Learned estimates of DFT results (not first-principles results):

Cs8KSmIn3Cl21 in Fm-3m by ML-r2SCAN+rVV10 -> bulk modulus 19.8 GPa
Ti₅Ge₃/AlGaN₂(10-10) metal-semiconductor junction by ML-r2SCAN with HSE06 band edges (remark: this method failed a lab check) -> electron barrier 1.55 eV
InPSe2S2 in P1 by ML-HSE06 -> electronic permittivity 5.69
tetragonal PtMgIn₄ in P4/mmm by ML-r2SCAN -> shear modulus 28.1 GPa
cubic SrPd₆P₂ in Pa-3 by ML-r2SCAN -> predicted band gap 0.00 eV
tetragonal Sc₃Nb₃In₉RhO₂ (112) surface in I-4 by ML-r2SCAN -> surface energy 0.99 J/m2
a-GeO₂-SiO₂-Sc₂O₃ (molar ratio 73.5:24.5:2) by an ML model of a learned potential -> density 2.94 g/cm³
a-Ta₂O₅-Al₂O₃ (molar ratio 63:37) by ML-r2SCAN+rVV10 (remark: a learned potential made the glass) -> formation energy -3.07 eV/atom
Hf₂Cu/F-terminated diamond(110) metal-semiconductor junction by ML-r2SCAN -> interface energy -3.74 J/m²
orthorhombic Os₅W₃ (110) surface in Cmmm by ML-BEEF-vdW, on RPBE's structures -> adsorption energy of H by BEEF-vdW -0.57 eV
rhombohedral NaYTe₂ in R-3m, neutral V(Y), Y-rich by ML-r2SCAN+rVV10 -> formation energy 7.19 eV
amorphous Si65Al23Ba12 oxynitride with 85% N by ML-r2SCAN+rVV10 (remark: a learned potential made the glass) -> Young's modulus 171 GPa
amorphous Mo64Si36 oxide by ML-r2SCAN+rVV10 (remark: a learned potential made the glass) -> density 3.79 g/cm³
orthorhombic Gd₂US₅ in Pnma by ML-r2SCAN -> electron effective mass 1.44 m_e
W(110) on Ti-ended CaTiO3(010) (orthorhombic perovskite structure) by ML-r2SCAN+rVV10 with HSE06 band edges -> electron barrier 0.34 eV
monoclinic Ag₂CdThS₂Se₂ (001) surface in C2, from the bulk band edges by ML-r2SCAN+rVV10 -> ionization potential 5.62 eV